Estimated by a model fitted to DFT

ML-DFT-HSE06 gives a Cd–C defect pair (Cd_{W}–C_{W}) in 2H-tungsten(IV) selenide (space group P63/mmc) a binding energy of the complex (positive = bound) for Fermi energy at the valence band edge of 0.92 eV.
ML-predicted DFT-HSE06 predicts that F on N's site next to interstitial Li in wurtzite GaN (space group P63mc) (remark: shallow levels aren't counted) has a (3+/+) charge transition level above the VBM of 1.96 eV.
estimated DFT-HSE06 predicts that an In–C defect pair (In_{Al}–C_{O}) in theta-aluminium oxide (remark: shallow levels aren't counted) has a (2+/0) charge transition level above the VBM of 2.33 eV.
ML-predicted DFT-HSE06 gives a Co–Al defect pair (Co_{i}–Al_{Si}) in 4H-carborundum a binding energy of the complex (positive = bound) for Al_{Si}^{-} + Co_{i}^{0} ⇌ (Al_{Si}-Co_{i})^{-} of 0.3 eV.
surrogate DFT-HSE06 predicts that a C–As defect pair (C_{Si}–As_{O}) in alpha-quartz silicon(IV) oxide (space group P3221) (remark: shallow levels aren't counted) has a (2+/+) charge transition level below the CBM of 6.35 eV.
ML-predicted DFT-HSE06 gives a Hf–Al defect pair (Hf_{O}–Al_{Zr}) in HfZrO4 (hafnium zirconate) (space group Pc) (ordered mixed crystal) a binding energy of the complex (positive = bound) for neutral pair from neutral constituents of 4.37 eV.
ML-DFT-HSE06 predicts that Mg on Si's site next to interstitial Cl in diamond cubic Si (space group Fd-3m) (remark: shallow levels aren't counted) has a (0/−) charge transition level below the CBM of 0.62 eV.
ML-estimated DFT-r2SCAN predicts that Pd_{i} migration in β-trisilicon tetranitride (+1 charge state) has a migration barrier of 0.28 eV.
estimated DFT-HSE06 predicts that a Na–Be defect pair (Na_{i}–Be_{Hf}) in monoclinic hafnium dioxide (space group P21/c) has a binding energy of the complex (positive = bound) for Be_{Hf}^{0} + Na_{i}^{+} ⇌ (Be_{Hf}-Na_{i})^{+} of 1.25 eV.
estimated DFT-r2SCAN predicts that Cr migration by the interstitial mechanism in LaAlO3 (space group R-3c) (rhombohedral, charge +4) has a migration barrier of 2.23 eV.
surrogate DFT-HSE06 predicts that a H–B defect pair (H_{i}–B_{Ga}) in GaSb (gallium(III) antimonide) (remark: shallow levels aren't counted) has a (+/−) charge transition level below the CBM of 0.47 eV.
ML-estimated DFT-HSE06 predicts that Se migration by the vacancy mechanism in TiO2 (space group I41/amd) (anatase, on O's site, paired with a vacancy of O, charge +2) has a migration barrier of 2.18 eV.
ML-estimated DFT-HSE06 gives an In–C defect pair (In_{Al}–C_{N}) in AlN (aluminium nitride) (remark: shallow levels aren't counted) a (5+/4+) charge transition level above the VBM of 0.15 eV.
ML-estimated DFT-HSE06 predicts that a Se–Cd defect pair (Se_{O}–Cd_{Zr}) in monoclinic zirconium oxide (space group P21/c) (remark: shallow levels aren't counted) has a (0/2−) charge transition level above the VBM of 2.27 eV.
ML-estimated DFT-HSE06 gives Ga on P's site next to N on P's site in zinc-blende InP (space group F-43m) a binding energy of the complex (positive = bound) for Ga_{P}^{2-} + N_{P}^{0} ⇌ (Ga_{P}-N_{P})^{2-} of 0.19 eV.
surrogate DFT-HSE06 gives the C–vacancy pair moving on the N sublattice in orthorhombic disilicon dinitride oxide (+2 charge state) a migration barrier of 4.07 eV.
ML-estimated DFT-HSE06 gives a Zr–Ba defect pair (Zr_{La}–Ba_{La}) in hexagonal lanthanum(III) oxide (space group P-3m1) (remark: shallow levels aren't counted) a (+/0) charge transition level above the VBM of 0.7 eV.
ML-DFT-r2SCAN gives Ti migration by the vacancy mechanism in NiSi (space group Pnma) (orthorhombic, on Si's site, paired with a vacancy of Si) a migration barrier of 1.75 eV.
ML-estimated DFT-HSE06 predicts that a Zn–Ga defect pair (Zn_{Ga}–Ga_{O}) in β-gallia (remark: shallow levels aren't counted) has a (0/−) charge transition level above the VBM of 3.64 eV.
ML-estimated DFT-HSE06 gives a Lu–Ga defect pair (Lu_{Sn}–Ga_{Sn}) in alpha-tin(II) oxide (remark: shallow levels aren't counted) a (−/2−) charge transition level above the VBM of 0.45 eV.
ML-predicted DFT-HSE06 predicts that C on O's site next to S on O's site in bixbyite In2O3 (space group Ia-3) has a binding energy of the complex (positive = bound) for C_{O}^{6+} + S_{O}^{2+} ⇌ (C_{O}-S_{O})^{8+} of -2.28 eV.
ML-predicted DFT-HSE06 predicts that a Fe–Fe defect pair (Fe_{i}–Fe_{Cd}) in CdTe (cadmium(II) telluride) (remark: shallow levels aren't counted) has a (+/0) charge transition level above the VBM of 1.01 eV.
ML-predicted DFT-HSE06 predicts that a Li–H defect pair (Li_{i}–H_{i}) in InGaZnO4 (indium gallium zinc oxide) (space group P2/m) (ordered mixed crystal) has a binding energy of the complex (positive = bound) for H_{i}^{+} + Li_{i}^{+} ⇌ (H_{i}-Li_{i})^{2+} of -0.17 eV.
estimated DFT-r2SCAN gives the Cl–vacancy pair moving on the As sublattice in AlAs (aluminium arsenide) (+3 charge state) a migration barrier of 2.36 eV.
ML-predicted DFT-r2SCAN predicts that Sb_{i} migration in GaP (gallium monophosphide) (+3 charge state) has a migration barrier of 1.49 eV.
estimated DFT-HSE06 predicts that a Sc–Nb defect pair (Sc_{W}–Nb_{W}) in tungstenite (tungsten(IV) sulfide) (space group P63/mmc) has a binding energy of the complex (positive = bound) for Nb_{W}^{-} + Sc_{W}^{-} ⇌ (Nb_{W}-Sc_{W})^{2-} of -0.61 eV.
ML-predicted DFT-HSE06 predicts that a vacancy–Sc defect pair (Vac_{Hf}–Sc_{Hf}) in zircon-type hafnium(IV) silicate has a binding energy of the complex (positive = bound) for Sc_{Hf}^{-} + Vac_{Hf}^{0} ⇌ (Sc_{Hf}-Vac_{Hf})^{-} of 0.07 eV.
surrogate DFT-HSE06 gives the complex formed by the hydrogen interstitial and a silver dopant on a beryllium site in wurtzite BeO (space group P6₃mc) a binding energy of the complex (positive = bound) for Ag_{Be}^{0} + H_{i}^{+} ⇌ (Ag_{Be}-H_{i})^{+} of 0.51 eV.
ML-DFT-HSE06 predicts that a Sr–As defect pair (Sr_{Ge}–As_{Si}) in zinc-blende SiGe (ordered mixed crystal) has a binding energy of the complex (positive = bound) for As_{Si}^{+} + Sr_{Ge}^{0} ⇌ (As_{Si}-Sr_{Ge})^{+} of 0.78 eV.
ML-estimated DFT-HSE06 predicts that Pt_{i} migration in diamond-cubic carbon (+2 charge state) has a migration barrier of 4.19 eV.
surrogate DFT-r2SCAN predicts that Ru_{i} migration in ZnTe (zinc telluride) (neutral) has a migration barrier of 0.88 eV.
ML-DFT-HSE06 predicts that a Ni–Nb defect pair (Ni_{i}–Nb_{Ge}) in rutile germanium oxide (space group P42/mnm) has a binding energy of the complex (positive = bound) for neutral pair from neutral constituents of 0.28 eV.